{"formula": "Mg₂TiIn₄", "sg": "P1, #1", "xc": "ML-DFT-r2SCAN", "predicted band gap [eV]": 0.0}
{"formula": "Sc2Fe3Si", "sg": "P63/mmc", "xc": "ML-DFT-PBEsol", "resistivity at 300 K [μΩ cm]": 66}
{"formula": "Ba₂LaGaSe₅", "sg": "P1̄, #2", "xc": "ML-r²SCAN+rVV10", "bulk modulus [GPa]": 37}
{"formula": "a-P₇₇Si₁₄C₉", "xc": "ML-DFT-r2SCAN", "remark": "a learned potential made the glass", "formation energy [eV/atom]": 0.0}